| formula | space group | system | method | remark | result |
|---|---|---|---|---|---|
| Ca2Sb2O7 | Imma | neutral O vacancy, O-rich | ML-r²SCAN | - | formation energy E$_f$ 3.65 eV |
| bilayer FeGa2S4 | - | - | ML-r2SCAN+rVV10 | this method failed a lab check | ideal work of separation 0.263 J m-2 |
| tetragonal SrMgAg$_4$Pd$_4$Au$_5$ | P4/nbm, #125 | - | ML-r²SCAN | - | plasma frequency 4.88 eV |
| orthorhombic EuIrZn$_2$ | Cmcm, #63 | - | ML-PBEsol with spin–orbit coupling | - | electrical resistivity at 300 K 37.9 uOhm cm |
| tetragonal Pd$_7$AgSb$_2$ | I4/mmm, #139 | - | ML-r²SCAN | - | heat of formation -0.30 eV/atom |
| Pd(111) on a trigonal boria-type B$_2$O$_3$(01$\bar{1}$1) substrate | - | - | ML-r2SCAN+rVV10 with HSE06 band edges | - | electron Schottky barrier 3.77 eV |
| cubic SrSm$_2$O$_4$ | Fd$\bar{3}$m, #227 | neutral samarium vacancy (VSm), Sm-rich | ML-r²SCAN | - | formation energy E$_f$ 13.46 eV |
| Bi3O4At | P4/mmm | - | ML-r²SCAN | - | heat of formation -1.14 eV/atom |
| Ca5Te2N6 | C2/c | - | ML-HSE06 | - | heat of formation -0.72 eV/atom |
| amorphous silicon magnesium oxide (Mg/(Si+Mg) = 0.45) | - | - | ML-r²SCAN | a learned potential made the glass | formation energy -2.93 eV/atom |
| vanadium in palladium at 400 K | - | - | ML-r²SCAN | - | grain boundary segregation free energy -0.11 eV |
| amorphous Sr44Si44Al12 oxide | - | - | an ML model of a learned potential | - | dens. 3.45 g/cm^3 |